A fitted model's guesses for materials that may not exist (not calculations):

* CaLuP12Pt8 in No. 12: ML-r²SCAN bulk modulus B_0 158 GPa
* BaPt3Zn2P2 in No. 164: ML-r²SCAN bulk modulus B_0 105 GPa
* Sc3InO in No. 7: ML-r2SCAN+rVV10 bulk modulus B_0 94 GPa
* Ca3Ti4O8 in No. 212: ML-r²SCAN bulk modulus B_0 136 GPa